At the ML-DFT (r2SCAN) level, trigonal BaCu2SiTe4 in P3121 shows a G of 22.6 GPa.
According to ML-DFT (r2SCAN), orthorhombic Ca2BiAlO6 in Cmmm (at 300 K) has a lattice thermal conductivity κl in the absence of isotopic disorder of 5.4 W/m·K.
At the ML-DFT (r2SCAN) level, a dilute Sb dopant in tetragonal In in I4/mmm shows an enthalpy of solution from the pure element of 0.38 eV.
At the ML-DFT (r2SCAN) level, a neutral S-site vacancy in hexagonal NaTiS2 in P63/mmc (S-rich) shows a formation enthalpy of 3.93 eV.
According to ML-r²SCAN with HSE06's shift, amorphous Al0.54Si0.46O1.3N0.29 (remark: a learned potential made the glass; this method failed a lab check) has a predicted E_Tauc of 5.63 eV.
At the ML-DFT (r2SCAN) level, hexagonal La5PdCu2 in P-6 shows a K0 of 43.4 GPa.
At the ML-DFT (r2SCAN) level, Se dissolved in Ag at 550 K shows an intergranular segregation free energy of -0.33 eV.
According to ML-r²SCAN and r²SCAN+rVV10, InAl2Sb3 in Amm2 has a low-frequency dielectric constant of 12.6.
At the ML-HSE06 + spin-orbit coupling level, the Al0.125Ga0.875N/In0.125Al0.875N interface on AlN(0001) (remark: this method failed a lab check) shows a CBM of the second layer relative to the first layer of 0.42 eV.
According to ML-DFT (r2SCAN), tetragonal CaPd5Sn in I4mm has a plasma energy ħω_p of 3.97 eV.
According to ML-DFT (r2SCAN), Al3Ru on amorphous ZrO2 (remark: a learned potential made the glass) has a work per unit area to separate the interface without relaxation of 2.13 J m-2.
According to ML-r²SCAN+rVV10, tetragonal Sb4N4Cl8 in P42/n has a valence-band hole effective mass of 3.5 m_e.
At the ML-r²SCAN with hybrid band edges level, the interface between amorphous Sc0.6La0.4O1.5 and Ge7Sn (remark: a learned potential made the glass; this method failed a lab check) shows an electron injection barrier of 3.21 eV.
According to ML-r²SCAN with HSE06 band edges, Zr2Cu on a CdSe(0001) substrate (remark: this method failed a lab check) has an n-type Schottky barrier height of -0.49 eV.
According to ML-r²SCAN+rVV10, monoclinic RbThBS4 in C2/m has a CBM effective mass of 1.79 m_e.
According to ML-DFT (r2SCAN), the (21-34) surface of Nb6Tc7Cu in R-3 has a surface energy of 2.94 J m-2.